## Mn2Zn5 [P4/mbm, #127]
ML-DFT-r2SCAN results
remark: without LO-TO splitting
highest phonon wavenumber at q = 0 (without LO–TO splitting): 243 cm^-1

## Sr(BF4)2 [C2/m, #12]
ML-DFT-r2SCAN results
remark: without LO-TO splitting
highest phonon wavenumber at q = 0 (without LO–TO splitting): 1141 cm^-1

## ScInTeS4 [P21/m]
ML-r2SCAN+rVV10 results
remark: without LO-TO splitting
highest phonon wavenumber at q = 0 (without LO–TO splitting): 365 cm^-1

## CsSnSeS2 [P-1, #2]
ML-r2SCAN+rVV10 results
remark: without LO-TO splitting
highest phonon wavenumber at q = 0 (without LO–TO splitting): 386 cm^-1

## ordered ZnTe0.2S0.8 [I-4, #82]
ML-r2SCANh results
remark: without LO-TO splitting
highest phonon wavenumber at q = 0 (without LO–TO splitting): 317 cm^-1

## MnCu6SiBi4Te2S11 [C2, #5]
ML-DFT-r2SCAN results
remark: without LO-TO splitting
highest phonon wavenumber at q = 0 (without LO–TO splitting): 464 cm^-1

## Ca4SbCl5 [Immm, #71]
ML-HSEsol results
remark: without LO-TO splitting
highest phonon wavenumber at q = 0 (without LO–TO splitting): 271 cm^-1

## Sr2PbWO6 [P21/c]
ML-r2SCAN+U results
remark: without LO-TO splitting
highest phonon wavenumber at q = 0 (without LO–TO splitting): 789 cm^-1

## Na4Lu(CO3)3F [Cc]
ML-DFT-r2SCAN results
remark: without LO-TO splitting
highest phonon wavenumber at q = 0 (without LO–TO splitting): 1547 cm^-1

## CsSiH3 [Pnma, #62]
ML-DFT-r2SCAN results
remark: without LO-TO splitting
highest phonon wavenumber at q = 0 (without LO–TO splitting): 2015 cm^-1

## SrAc2O4 [I-42d]
ML-DFT-r2SCAN results
remark: without LO-TO splitting
highest phonon wavenumber at q = 0 (without LO–TO splitting): 452 cm^-1

## CaNiGaTaO6 [R3, #146]
ML-r2SCAN+U results
remark: without LO-TO splitting
highest phonon wavenumber at q = 0 (without LO–TO splitting): 810 cm^-1

## Ra4Ir3O10 [Cmce, #64]
ML-DFT-r2SCAN results
remark: without LO-TO splitting
highest phonon wavenumber at q = 0 (without LO–TO splitting): 697 cm^-1

## HfC4O4 [Ibam, #72]
ML-r2SCAN+rVV10 results
remark: without LO-TO splitting
highest phonon wavenumber at q = 0 (without LO–TO splitting): 2003 cm^-1

## AlSb [Cmcm, #63]
ML-r2SCAN+rVV10 results
remark: without LO-TO splitting
highest phonon wavenumber at q = 0 (without LO–TO splitting): 303 cm^-1

## ordered In0.75Ga1.25O3 [Ia-3d, #230]
ML-DFT-r2SCAN results
remark: without LO-TO splitting
highest phonon wavenumber at q = 0 (without LO–TO splitting): 785 cm^-1

## NaMgAlNi4F14 [P4_2nm, #102]
ML-r2SCAN+U results
remark: without LO-TO splitting
highest phonon wavenumber at q = 0 (without LO–TO splitting): 616 cm^-1

## BiFeO3 [Pnma, #62]
ML-r2SCAN+U results
remark: without LO-TO splitting
highest phonon wavenumber at q = 0 (without LO–TO splitting): 604 cm^-1

## Sb(SeO3)2 [R3]
ML-r2SCAN+rVV10 results
remark: without LO-TO splitting
highest phonon wavenumber at q = 0 (without LO–TO splitting): 805 cm^-1

## Hf6O11 [Pmm2, #25]
ML-DFT-r2SCAN results
remark: without LO-TO splitting
highest phonon wavenumber at q = 0 (without LO–TO splitting): 734 cm^-1

## Ti12Sn3O28(CO4) [C2]
ML-DFT-r2SCAN results
remark: without LO-TO splitting
highest phonon wavenumber at q = 0 (without LO–TO splitting): 1248 cm^-1

## C14H20O2S [P1, #1]
ML-DFT-r2SCAN results
remark: without LO-TO splitting
highest phonon wavenumber at q = 0 (without LO–TO splitting): 3100 cm^-1

## RaBaWO5 [Pnma, #62]
ML-DFT-r2SCAN results
remark: without LO-TO splitting
highest phonon wavenumber at q = 0 (without LO–TO splitting): 867 cm^-1

## K3Ca3Ge6N11 [Cc]
ML-DFT-r2SCAN results
remark: without LO-TO splitting
highest phonon wavenumber at q = 0 (without LO–TO splitting): 864 cm^-1